Estimates, from a fitted model

# ML-estimated formation enthalpy per atom [eV/atom]; ML-estimated volume per atom [Å^3]; ML-estimated hardness [GPa]
Na2P3: -0.43, 22.0, 2.63
Sc0.1Hf0.9H2: -0.52, 8.84, 6.2
TlCd7S6I5: -0.68, 29.2, 0.93
Te4Ti9: -0.62, 19.07, 4.16
In2Zn11: -0.03, 16.63, 1.93
Ca4Mg2In3P7: -0.89, 22.8, 3.96
CsGdAu6S11: -0.46, 23.9, 1.94
Tl2SnBr2F6: -1.89, 21.3, 0.89
Cs2NaAuCl6: -1.51, 29.5, 1.07
NaBCl4: -1.49, 24.5, 0.69
Ga0.6Sb1.4Te0.3: -0.21, 29.7, 2.84
O2Cl: 0.02, 17.34, 1.10
TaAlSO7: -2.50, 13.19, 7.8
CrSi0.12Ge1.88: -0.07, 14.44, 5.3
PtSb3: -0.41, 25.2, 4.69
Ba2MgN3: -0.66, 19.77, 3.66